Machine-learning estimates, not calculations

compound	functional	remark	work of separation [J/m²]
cubic K2Se(110) grown on hexagonal Li3N(10-10)	ML-predicted r²SCAN+rVV10	-	0.36
hexagonal YB2(10-11) grown on rhombohedral BaTiF6(11-20)	ML-predicted r²SCAN+rVV10	this method failed a lab check: work of separation	0.97
rhombohedral MgTiO3(10-14) grown on orthorhombic Ca2Si(001)	ML-predicted r²SCAN+rVV10	-	1.59
hexagonal Ti2GaN(0001) grown on tetragonal Mo2N(100)	ML-predicted r²SCAN+rVV10	-	4.73
cubic Cu(100) grown on cubic Ni3Ge(111)	ML-predicted r²SCAN+rVV10	-	3.43
cubic HfO2(110) grown on tetragonal MgH2(110)	ML-predicted r²SCAN+rVV10	-	1.24
tetragonal Cu2ZnSnS4(100) grown on tetragonal CaZnF4(001)	ML-predicted r²SCAN+rVV10	-	0.45
tetragonal Sn(100) grown on TaN(10-10) [P-6m2]	ML-predicted r²SCAN+rVV10	-	1.03
P63/mmc Re(10-10) on P-3m1 Sb2Te(0001)	ML-predicted r²SCAN+rVV10	-	2.11
cubic ZrRh3(111) grown on hexagonal V2AlC(0001)	ML-predicted r²SCAN+rVV10	-	5.78
P63/mcm Y5Ge3(10-10) on Pm-3m MgPd(110)	ML-predicted r²SCAN+rVV10	-	2.41
P4/nmm AgLaOS(001) on I-42m Cu2ZnSiTe4(001)	ML-predicted r²SCAN+rVV10	-	1.18